Estimates, from a fitted model

Columns: ML-estimated room-temperature thermal conductivity [W/m·K]; ML-estimated hardness [GPa]
Ca3Bi2S4F4: 1.60 1.81
GeO: 6.4 3.52
MgB1.49C0.51: 21.3 16.2
LaAgTe2: 0.90 1.29
K2Tl2B10O17: 2.18 4.64
Pr2Ti2O7: 1.76 9.6
TeS2: 1.79 0.96
Cs3Gd2I5.7Br3Cl0.3: 0.447 0.71
CoSc2O4: 6.8 10.5
Rb4PbCl6: 0.473 0.395
Cr2RhTe4 (C2/m): 1.69 2.68
Co3Ge2Te6: 1.61 2.68
KAgBiAsS5: 0.52 1.14
K3ReCl7: 0.83 0.89
SrP4O11: 1.89 4.73
BaTiAg2Se4: 0.500 1.60
GdYBi6O12: 0.99 4.21
LiY0.96Er0.04F4 (I41/a): 5.3 2.64
SBr4: 0.98 0.471
KEuBi: 1.43 0.99
K2Sn(AsO3)2: 2.12 1.90
KTbMo2S8: 1.57 1.97
CaH4SeS6: 1.15 1.32
Cd0.97Zn0.03Te: 3.52 0.65